Approximate values from a learned model for known or invented materials:

ML-HSE06 with spin–orbit coupling run on Si0.3125Ge0.6875/AlAs0.125P0.875 heterojunction, (110) orientation, at the in-plane lattice constant of Ge (remark: this method failed a lab check) finished: band offset VBM(first layer) − VBM(second layer) = 1.28 eV
ML-HSE06 with spin–orbit coupling run on GaAs/In0.0625Ga0.9375P0.625Sb0.375 heterojunction, (001) orientation, at the in-plane lattice constant of GaAs0.9375Sb0.0625 (remark: this method failed a lab check) finished: band offset VBM(first layer) − VBM(second layer) = -0.26 eV
ML-HSE06 with spin–orbit coupling run on In0.75Ga0.25As0.5625P0.4375/In0.5625Al0.4375As on In0.5Al0.5As(001) (remark: this method failed a lab check) finished: band offset VBM(first layer) − VBM(second layer) = 0.06 eV
ML-HSE06 with spin–orbit coupling run on Si0.25Ge0.75/Si0.9375Ge0.0625 on Si0.75Ge0.25(001) (remark: this method failed a lab check) finished: band offset VBM(first layer) − VBM(second layer) = 0.63 eV
ML-HSE06 with spin–orbit coupling run on AlAs0.4375P0.5625/InP heterojunction, (110) orientation, at the in-plane lattice constant of GaP (remark: this method failed a lab check) finished: band offset VBM(first layer) − VBM(second layer) = -0.66 eV
ML-HSE06 with spin–orbit coupling run on In0.8125Al0.1875P/Zn0.625Mg0.375Se on Ge(001) (remark: this method failed a lab check) finished: band offset VBM(first layer) − VBM(second layer) = 0.72 eV
ML-HSE06 with spin–orbit coupling run on In0.4375Al0.5625As0.4375Sb0.5625/Al0.6875Ga0.3125Sb heterojunction, (110) orientation, at the in-plane lattice constant of InSb (remark: this method failed a lab check) finished: band offset VBM(first layer) − VBM(second layer) = -0.10 eV
ML-HSE06 with spin–orbit coupling run on Ge/In0.0625Al0.9375As0.0625P0.9375 heterojunction, (001) orientation, at the in-plane lattice constant of Si0.59Ge0.41 (remark: this method failed a lab check) finished: band offset VBM(first layer) − VBM(second layer) = 1.64 eV
ML-HSE06 with spin–orbit coupling run on Hg0.625Zn0.375Se/Al0.25Ga0.75Sb heterojunction, (001) orientation, at the in-plane lattice constant of GaSb (remark: this method failed a lab check) finished: band offset VBM(first layer) − VBM(second layer) = -0.73 eV
ML-HSE06 with spin–orbit coupling run on In0.375Ga0.625Sb/In0.6875Al0.3125As heterojunction, (001) orientation, at the in-plane lattice constant of InP (remark: this method failed a lab check) finished: band offset VBM(first layer) − VBM(second layer) = 1.12 eV
ML-HSE06 with spin–orbit coupling run on Al0.8125Ga0.1875Sb/GaSb heterojunction, (001) orientation, at the in-plane lattice constant of InSb (remark: this method failed a lab check) finished: band offset VBM(first layer) − VBM(second layer) = -0.39 eV
ML-HSE06 with spin–orbit coupling run on GaP0.5Sb0.5/Hg0.6875Mg0.3125S0.375Se0.625 on GaSb(110) (remark: this method failed a lab check) finished: band offset VBM(first layer) − VBM(second layer) = 0.99 eV
ML-HSE06 with spin–orbit coupling run on Ge/In0.4375Ga0.5625As0.0625P0.9375 heterojunction, (110) orientation, at the in-plane lattice constant of GaAs (remark: this method failed a lab check) finished: band offset VBM(first layer) − VBM(second layer) = 0.96 eV
ML-HSE06 with spin–orbit coupling run on CdTe/Hg0.375Cd0.625Se0.5625Te0.4375 heterojunction, (001) orientation, at the in-plane lattice constant of Hg0.25Cd0.75Te (remark: this method failed a lab check) finished: band offset VBM(first layer) − VBM(second layer) = -0.03 eV
ML-HSE06 with spin–orbit coupling run on AlSb/Cd0.6875Mg0.3125S0.25Te0.75 heterojunction, (110) orientation, at the in-plane lattice constant of InSb (remark: this method failed a lab check) finished: band offset VBM(first layer) − VBM(second layer) = 0.79 eV
ML-HSE06 with spin–orbit coupling run on Ge/GaAs0.375Sb0.625 on Zn0.575Cd0.425Se(001) (remark: this method failed a lab check) finished: band offset VBM(first layer) − VBM(second layer) = 0.11 eV